Approximate values: calculated results with some random noise added.

In approximate HSE06, the binding energy (positive if they attract) (between neutral defects) associated with a Ba–Cu defect pair (Ba_Hf–Cu_i) in monoclinic HfO2 (#14) (remark: the host may rearrange around Ba_Hf(0)) is about 5.9 eV.
The approximate HSE06 data give the transition level below conduction band (+1/0) for a N–P defect pair (N_C–P_C) in cubic diamond (C) as 2.6 eV.
This section concerns interstitial oxygen at the interface of silicon grown on (001)-oriented Si0.75Ge0.25 (1.66×10¹⁴ per cm²) (remark: the alloy is an ordered stand-in; a nearly equal site gives another shift), whose segregation energy (from the interior of Si) in approximate HSE06 is about -0.02 eV.
The binding energy (positive if they attract) (F_O(+1) + Sr_La(0) → F_O–Sr_La(+1)) that approximate PBE0 assigns to F on O's site next to Sr on La's site in rhombohedral LaAlO3 (R-3c) is about -0.20 eV.
Based on approximate PBE0, the transition level above valence band (+2/+1) for N on O's site next to a vacancy of La in rhombohedral LaAlO3 (R-3c) is estimated at about 1.6 eV.
For diffusion of Zn-site In via Zn vacancies in zinc-blende ZnS (#216, singly negative), approximate r2SCAN gives the migration barrier (in all three dimensions) as about 1.9 eV.
Evaluating the segregation energy from the bulk for P for Ge in plane 3 (site 4, with 4 Si as neighbours) at a contact of amorphous Ti0.50(Si,Ge)0.50 on Si0.5Ge0.5, sample 2 with approximate HSE06 + SOC gives 0.05 eV.
For a rhombohedral InSe(0001)/BaZrO3(100) junction, the conduction offset (film less substrate) expected from approximate r2SCAN+rVV10 with HSE06 band edges is about -2.8 eV.
Within approximate PBE0, the binding energy (positive if they attract) (B_Mg(-1) + Na_Mg(-1) → B_Mg–Na_Mg(-2)) for a B–Na defect pair (B_Mg–Na_Mg) in periclase (MgO) comes to -0.25 eV.
The approximate r2SCAN functional places the vacancy formation energy for diffusion of Ir-site Pd via Ir vacancies in fcc Ir (#225) at about 1.44 eV.
Approximate HSE06 (Ansatz, unrelaxed, k points: 2) shift of the electron barrier for an amorphous Ti0.50(Si,Ge)0.50 contact to Si0.5Ge0.5 (sample 3) with one Ge atom in the film (site 3, coordinated to 5 Ti and 2 Ge) replaced by P: -0.1 eV.
